ML-r2SCAN gives BaGaSc₆ [No. 123] a real part ε1 of the complex permittivity for 633 nm light of -3.7.
ML-r2SCAN gives Zr₂AuZn₃ [No. 69] a real part ε1 of the complex permittivity for 633 nm light of -2.8.
ML-r2SCAN gives BaNi₅Si₂ [No. 71] a real part ε1 of the complex permittivity for 633 nm light of -6.2.
ML-r2SCAN predicts that Zr₂ZnN [No. 166] has a real part ε1 of the complex permittivity for 633 nm light of 0.3.
ML-r2SCAN+rVV10 gives La3Au [Cmcm] a real part ε1 of the complex permittivity for 633 nm light of -13.2.
ML-r2SCAN gives Y₂SeB₂ [No. 65] a real part ε1 of the complex permittivity for 633 nm light of 2.1.
ML-r2SCAN gives LaMo₂C₂ [No. 70] a real part ε1 of the complex permittivity for 633 nm light of 2.6.
ML-r2SCAN predicts that Sc₂AgZn [No. 38] has a real part ε1 of the complex permittivity for 633 nm light of -5.4.
ML-r2SCAN gives HfRhNiZn [No. 216] a real part ε1 of the complex permittivity for 633 nm light of 2.0.
ML-r2SCAN gives La₃IrPt₂Ti₃ [No. 189] a real part ε1 of the complex permittivity for 633 nm light of -2.4.
ML-r2SCAN predicts that Sc2MgSn3 [P-3m1] has a real part ε1 of the complex permittivity for 633 nm light of -2.5.
ML-r2SCAN predicts that YSc₆Zn₆ [No. 65] has a real part ε1 of the complex permittivity for 633 nm light of 1.3.
ML-r2SCAN gives HfAg₆Zn₅ [No. 65] a real part ε1 of the complex permittivity for 633 nm light of -12.1.
ML-r2SCAN predicts that Sc2GaCr2 [Immm] has a real part ε1 of the complex permittivity for 633 nm light of 1.3.
ML-r2SCAN predicts that CuAu₄ [No. 74] has a real part ε1 of the complex permittivity for 633 nm light of -9.4.
ML-r2SCAN gives TaNiSn [No. 216] a real part ε1 of the complex permittivity for 633 nm light of 18.2.